Surrogate-model predictions

crystal	theory	remark	work of separation [J/m²]
cubic Pt(110)/rhombohedral KErTe2(10-14)	estimated r²SCAN+rVV10	this method failed a lab check: work of separation	1.97